Predictions of a model fitted to DFT for known or invented materials (not simulated directly).

At the ML-r²SCAN level, Ga8SbP7 in F-43m shows an estimated band-gap energy of 1.16 eV.
At the ML-r2SCANh level, rhombohedral BaMg6Ga6Ti2O20 in R-3 shows an estimated band-gap energy of 4.83 eV.
According to ML-r²SCAN, Ag2Au3Al2 in C2/m has an estimated band-gap energy of 0.00 eV.
According to ML-r2SCAN+rVV10, orthorhombic Ho2Te2S in Immm (remark: 4f levels left out) has an estimated band-gap energy of 0.75 eV.
According to ML-r2SCAN+rVV10, orthorhombic Sr(H2Se)(SeH)2 in Pmc21 has an estimated band-gap energy of 3.55 eV.
According to ML-r2SCAN+rVV10, rhombohedral Ba8Rh3Pt in R-3m has an estimated band-gap energy of 0.00 eV.
At the ML-r²SCAN level, ZnMnSi2O6 in C2/c shows an estimated band-gap energy of 2.35 eV.
At the ML-r²SCAN level, orthorhombic La4PtAg3 in Pmm2 shows an estimated band-gap energy of 0.00 eV.
According to ML-r2SCAN+U, triclinic CdNi8Zn3(PO4)8 in P1 has an estimated band-gap energy of 3.70 eV.
At the ML-r²SCAN level, rhombohedral Au12MgAl6 in R-3 shows an estimated band-gap energy of 0.00 eV.
At the ML-r2SCAN+rVV10 level, orthorhombic Ba3Li8Tl4Br18 in Cmcm shows an estimated band-gap energy of 3.98 eV.
At the ML-r²SCAN level, monoclinic Hf3Pd2Ga4 in C2/m shows an estimated band-gap energy of 0.00 eV.